Learned estimates of DFT results for real and hypothetical materials:

monolayer BiOI on ZrTe2; ML-r²SCAN+rVV10; unrelaxed work of separation 0.22 J/m²